crystal	space group	method	electron effective mass m* [m₀]
ZrO(SeO4)	Pnma	ML-DFT-r2SCAN	0.95
Cs$_{2}$OsCl$_{4}$F$_{2}$	I4/mmm, tetragonal	ML-r2SCAN+rVV10	33
Rb$_{8}$SrCa$_{3}$I$_{8}$Cl$_{8}$	I4/mmm, tetragonal	ML-r2SCAN+rVV10	0.45
CaBi3S(PS4)3	P21/m	ML-DFT-r2SCAN	1.01
C$_{30}$H$_{30}$Dy$_{2}$I$_{2}$O$_{16}$	P$\bar{1}$, triclinic	ML-r2SCAN+rVV10	9.5
Cs$_{2}$NHS$_{2}$O$_{6}$	C2/c, monoclinic	ML-DFT-r2SCAN	0.53
C12H10N2SnO4	C2/c	ML-r2SCAN+rVV10	5.4
HfMnCd$_{2}$Bi$_{2}$SeS$_{7}$	Cmc2$_{1}$, orthorhombic	ML-DFT-r2SCAN	0.70
Ba$_{2}$MgZr$_{2}$O$_{7}$	P$\bar{4}$2$_{1}$m, tetragonal	ML-DFT-r2SCAN	0.79
MgPuO$_{2}$I	P2$_{1}$/m, monoclinic	ML-DFT-r2SCAN	12.9
Ba$_{2}$SrCu$_{2}$CdO$_{6}$	P4/mmm, tetragonal	ML-DFT-r2SCAN	0.88
C15Br7ClO2	P-1	ML-r2SCAN+rVV10	3.4
Sr$_{2}$CeReS$_{6}$	C2/m, monoclinic	ML-r2SCAN+U	5.6
CsTlBr2	R-3m	ML-r2SCAN+rVV10	0.52
YU$_{2}$Ir$_{6}$N$_{3}$O$_{27}$	P2$_{1}$, monoclinic	ML-r2SCAN+rVV10	14.0
fangite (Tl$_{3}$AsS$_{4}$)	-	ML-r2SCAN+rVV10	0.77
C$_{3}$H$_{2}$F$_{3}$N	P2$_{1}$2$_{1}$2$_{1}$, orthorhombic	ML-r2SCAN+rVV10	4.4
Ba$_{4}$AlNbO$_{8}$	Cmmm, orthorhombic	ML-DFT-r2SCAN	1.18
SrPO$_{3}$	C2/c, monoclinic	ML-r2SCAN+U	1.25
K$_{3}$CaScGaI$_{3}$F$_{6}$	P2$_{1}$/c, monoclinic	ML-r2SCAN+rVV10	4.4
PrMn$_{2}$O$_{5}$	Pm, monoclinic	ML-r2SCAN+U	3.1
NiSn$_{2}$AsH$_{7}$NO$_{3}$	P3, trigonal	ML-r2SCAN+rVV10	1.66
C$_{12}$H$_{12}$N$_{2}$O$_{4}$Se$_{2}$	C2/c, monoclinic	ML-r2SCAN+rVV10	3.8
Li$_{2}$Cd$_{3}$Br$_{8}$	C2/m, monoclinic	ML-r2SCAN+rVV10	0.35